# Output of a DFT surrogate for known or invented materials (not first-principles results)

interface of ZnTe with AlAs1−xPx (x = 0.4375) on a (110) GaSb substrate by ML-HSE06+SOC (remark: this method failed a lab check) -> VBM of ZnTe relative to AlAs0.5625P0.4375 0.17 eV
CaMg3Te4(0 0 1) surface (P4/mmm) by ML-r²SCAN+rVV10 -> surface energy 0.40 J/m^2
RbCO2N4 (C2/c), Rb vacancy by ML-r²SCAN with HSE06 band edges (remark: further charges may be stable) -> transition level ε(1+/0) measured from the VBM 0.41 eV
NaBi2US6(01-12) surface (R3) by ML-r²SCAN+rVV10 -> surface energy 0.43 J/m^2
a-ZrO2 with a crystalline OsTa metal gate by ML-DFT (r2SCAN) (remark: a learned potential made the glass) -> unrelaxed interfacial separation energy per unit area 3.96 J/m^2
a-SiO2 with a MgSi metal gate by ML-DFT (r2SCAN) (remark: a learned potential made the glass) -> unrelaxed interfacial separation energy per unit area 1.41 J/m^2
Cd4Te3S (Pmm2) by ML-r²SCAN+rVV10, without spin-orbit coupling, averaged at 300 K, over all directions -> ⟨m_h*⟩ 0.49 mₑ
amorphous Si–Ge–O (32 at.% Si, 1.3 at.% Ge and 66.7 at.% O) by ML-r²SCAN+rVV10 (remark: a learned potential made the glass) -> mass per unit volume 2.27 g cm⁻³
SrYMgSi5Ge (C2/m), (Sr_Mg + Mg_Sr) defect complex, charge: 0 by ML-DFT (r2SCAN) -> swap energy ΔE_swap for two nearby atoms 1.32 eV
CuAlAs4 (P4_1) by ML-hybrid DFT (HSE06) -> high-frequency dielectric constant 11.9
interface of AgNbO3 with SrZrO3 on a (001) KTaO3 substrate by an ML model of a dielectric-dependent hybrid+SOC (remark: this method failed a lab check) -> VBM of AgNbO3 relative to SrZrO3 1.23 eV
Cd (0001)/α-cristobalite-structured SiO2 (111) interface by ML-r²SCAN+rVV10 (remark: this method failed a lab check) -> work of separation 0.45 J/m^2
amorphous Si46Sr34Ta20 oxynitride with 35% N by ML-DFT (r2SCAN) (remark: a learned potential made the glass) -> estimated energy gap including band tails 2.88 eV
amorphous Hf65Si21Ta14 oxide by ML-DFT (r2SCAN) (remark: a learned potential made the glass) -> dielectric constant κ (static) 14.5
Li2CaSnO4(2 1 0) surface (Pmn2_1) by ML-DFT (r2SCAN) -> surface energy 0.86 J/m^2
TaHO2 (R3m), Ta vacancy defect by ML-r²SCAN with HSE06 band edges (remark: further charges may be stable) -> transition level ε(0/1-) measured from the VBM 1.60 eV
Tl3Mo2O7 (P-6), temperature: 300 by ML-r²SCAN+rVV10 -> r2SCAN-BTE orientationally averaged lattice thermal conductivity at 300 K in the isotopically pure limit 0.89 W/(m·K)
interface of Zn0.4375Mg0.5625S0.5625Se0.4375 with Ge1−xSnx (x = 0.125) on a (001) AlAs0.375Sb0.625 substrate by ML-HSE06+SOC (remark: this method failed a lab check) -> VBM of Zn0.4375Mg0.5625S0.5625Se0.4375 relative to Ge0.875Sn0.125 -2.04 eV
ZnCuAt4 (C2/m), temperature: 300 K by ML-r²SCAN+rVV10 -> isotopically pure lattice thermal conductivity 0.72 W/(m·K)
K2Hg3Ge2Te8 (Aea2) by ML-DD-r²SCANH with spin-orbit coupling -> estimated bandgap energy 1.09 eV
Sr3EuN2Cl2 (Pm) by ML-DFT (r2SCAN) -> m_h* 31.1 mₑ
In4W6N9 (P-6m2) by ML-DFT (r2SCAN) -> room-temperature resistivity 27.3 μΩ-cm
Be4In4MoO13 (Amm2) by ML-hybrid DFT (HSE06) -> estimated bandgap energy 3.33 eV
CrHfSbO6 (P-31c) by ML-r²SCAN, with HSE06's ε∞ -> static dielectric constant ε_0 14.5